Surrogate-model predictions

monoclinic HfO2, Y–Li defect pair (Y_Hf–Li_i)
functional: ML-estimated DFT-HSE06
remark: shallow levels aren't counted
trap level E_t − E_v (+/0): 0.28 eV